Formula	Symmetry	Case	Theory	Remark	Result
ScNi2 on diamond(110)	-	-	ML-r²SCAN with HSE06 band edges	this method failed a lab check	barrier height Φ_Bn 4.17 eV
InAs covered by Ta0.8Sc0.2O2.3	-	-	ML-r²SCAN with hybrid band edges	a learned potential made the glass; this method failed a lab check	conduction band offset of Ta0.8Sc0.2O2.3 with respect to InAs 2.78 eV
ZnAl2SnP4	I-42m	(100) surface, from the bulk band edges	ML-HSE06	-	ionization potential (IP) 5.98 eV
Ag	Fm-3m	dilute Mo solute	ML-r²SCAN	-	heat of solution with respect to the pure elemental solute 2.63 eV
La4Ga16Sb5As15	No. 121	neutral gallium monovacancy, Ga-rich	ML-r²SCAN+rVV10	-	formation enthalpy 2.04 eV
Ce2ThS5	No. 13	-	ML-r²SCAN+rVV10, averaged at 300 K	-	average effective mass of holes 23.1 m0
glassy Ge–Si–Se (33 at.% Ge, 5 at.% Si and 62 at.% Se)	-	-	ML-HSE06	a learned potential made the glass	predicted E_g excluding tail states 2.16 eV
MgS1−xSex (x = 0.8125)/InxAl1−xAs (x = 0.5625) grown on InAs(001)	-	-	ML-HSE06 + spin-orbit coupling	this method failed a lab check	valence band offset of MgS0.1875Se0.8125 with respect to In0.5625Al0.4375As -1.63 eV
Mo26Au	No. 229	-	ML-r²SCAN	-	plasma frequency 5.95 eV
CaUSi2O8 (010)	No. 63	from the bulk band edges	ML-HSE06	-	ionization potential (IP) 8.48 eV
Nb2CuIn	P4/mmm	-	ML-r²SCAN	-	G 51 GPa
Sr5Ni2Zn	I4/mcm	(110) surface	ML-r²SCAN	-	WF 2.50 eV